# A fitted model's guesses for known or invented materials (not first-principles results)

* (5 1 1)-oriented InY₃C surface in Cm, #8: ML-r2SCAN half the trace of the surface stress tensor (tensile positive) 0.7 N/m
* Rb8Bi4Ir2Se8O7 in C2/m: ML-r2SCAN+rVV10 mean atomic volume 25 Å^3/atom
* CsGeLaBr₆ in P312, #149: ML-r2SCAN + spin-orbit coupling r²SCAN bandgap including SOC 3.4 eV
* Ge₂SeO₃ in Pm, #6: ML-r2SCAN and r2SCAN+rVV10 refr. index 1.9